| crystal | method | remark | ideal work of separation (W_sep) [J/m2] |
|---|---|---|---|
| Nb3Au(111) grown on CdZnTe2(001) [zincblende (100)], coincidence cell 4 | ML-r2SCAN+rVV10 | this method failed a lab check | 2.2 |
| PdCoO2(0001) grown on SrCaSn(001) | ML-r2SCAN+rVV10 | this method failed a lab check | 3.6 |
| Pm-3m LaMg(100) on I4/mcm RbN3(100) | ML-r2SCAN+rVV10 | this method failed a lab check | 0.8 |
| α-W(110) grown on Be(0001) | ML-r2SCAN+rVV10 | this method failed a lab check | 4.8 |
| R-3m Bi2Te2Se(0001) on I-42d CuPN2(100) | ML-r2SCAN+rVV10 | this method failed a lab check | 0.5 |
| In2Ge2O7(010) grown on SeO2(101) [P41212] | ML-r2SCAN+rVV10 | this method failed a lab check | 0.8 |
| P-3m1 Co2AlSi2(11-20) on Pm-3m KZnF3(110) | ML-r2SCAN+rVV10 | this method failed a lab check | 0.9 |
| Hf3Al3C5(0001) grown on NbSe2(0001) | ML-r2SCAN+rVV10 | this method failed a lab check | 2.3 |
| Fd-3m Ge(100) on R-3 MgTiO3(0001) | ML-r2SCAN+rVV10 | this method failed a lab check | 0.8 |
| LaSn3(100) grown on Th3P4(100) | ML-r2SCAN+rVV10 | this method failed a lab check | 1.5 |
| F-43m BN(110) on P42/mnm MgF2(101), fit 2 | ML-r2SCAN+rVV10 | this method failed a lab check | 1.1 |
| Cmmm BiTi8O7(010) on Fd-3m La2Zr2O7(110) | ML-r2SCAN+rVV10 | this method failed a lab check | 1.1 |
| HfIr3(100) grown on AlGaAs2(001) [zincblende (100)] | ML-r2SCAN+rVV10 | this method failed a lab check | 3.2 |
| Ti2InN(0001) grown on ZrPtGe(001) | ML-r2SCAN+rVV10 | this method failed a lab check | 4.4 |
| MoP(10-10) grown on CaCrO4(100) | ML-r2SCAN+rVV10 | this method failed a lab check | 0.5 |
| Ta(110) grown on TmTl(100), coincidence cell 3 | ML-r2SCAN+rVV10 | this method failed a lab check | 3.3 |